Machine-learning estimates, not calculations

compound	functional	remark	work of separation [J/m^2]
PdTe<sub>2</sub>(0001) (P-3m1) deposited on Ge<sub>4</sub>As<sub>2</sub>Te<sub>7</sub>(0001) (R-3m)	ML-r2SCAN+rVV10	this method failed a lab check: work of separation	0.5
Ir<sub>3</sub>Si(110) (I4/mcm) deposited on CuAu<sub>3</sub>(110) (Pm-3m)	ML-r2SCAN+rVV10	-	3.61